Calculated results with some random noise added

approximate HSE06 gives magnesium in place of one silicon atom next to an extra, interstitial oxygen atom in β-Si3N4 (remark: Mg_Si–O_i(0) can rearrange into a lower defect; Mg_Si–O_i can rearrange into a lower defect) a distance of the 0/-1 level below the conduction band of 5.21 eV.